Estimated by a model fitted to DFT

surrogate r²SCAN+rVV10 gives Pm-3m LaPd3(111) on I4/mmm In(101) a work of separation of 2.1 J/m².
surrogate r²SCAN+rVV10 gives a fcc Au(100)/monoclinic TaSe3(001) junction a work of separation of 1.1 J/m².
surrogate r²SCAN+rVV10 predicts that a hexagonal SrAgP(10-12)/rhombohedral RbSmSe2(0001) junction has a work of separation of 0.3 J/m².
surrogate r²SCAN+rVV10 gives Pm-3m TbHg(110) on P63mc GaN(11-20) (remark: this method failed a lab check: work of separation) a work of separation of 2.1 J/m².
surrogate r²SCAN+rVV10 gives a tetragonal Ti3Ge(110)/tetragonal MnF2(101) junction (remark: this method failed a lab check: work of separation) a work of separation of 2 J/m².
surrogate r²SCAN+rVV10 predicts that CuPd(110)/LaAlO3(11−20) (remark: this method failed a lab check: a work of adhesion's change between two substrates) has a work of separation of 1.4 J/m².
surrogate r²SCAN+rVV10 predicts that Zr(0001)/Mo2N(100) (remark: this method has passed no lab check, and failed one on pairs that react) has a work of separation of 4.5 J/m².
surrogate r²SCAN+rVV10 gives a hexagonal Mg(10-10)/tetragonal Hf2Si(211) junction a work of separation of 2.1 J/m².
surrogate r²SCAN+rVV10 predicts that a rock-salt NaH(100)/SiO2(100) [I-42d] junction has a work of separation of 1.3 J/m².
surrogate r²SCAN+rVV10 gives a monoclinic Nb6C5(11-1)/β-TeO3(01-12) junction (remark: this method failed a lab check: work of separation) a work of separation of 5.7 J/m².
surrogate r²SCAN+rVV10 gives an α-Ga(001)/orthorhombic MoP2(111) junction a work of separation of 1.6 J/m².
surrogate r²SCAN+rVV10 predicts that P6/mmm VB2(10-12) on C2/m Ni3Sn4(001) has a work of separation of 3.3 J/m².
surrogate r²SCAN+rVV10 predicts that a tetragonal BaCu2O2(001)/rock-salt LiH(100) junction has a work of separation of 0.9 J/m².
surrogate r²SCAN+rVV10 predicts that a tetragonal YSi2(001)/C15 ZrW2(110) junction has a work of separation of 4.3 J/m².
surrogate r²SCAN+rVV10 gives a hexagonal TaB2(10-11)/orthorhombic FeAl3Si2(110) junction a work of separation of 2.6 J/m².
surrogate r²SCAN+rVV10 gives Ru(0001)/RuB2(210) (remark: this method has passed no lab check, and failed one on pairs that react) a work of separation of 4.3 J/m².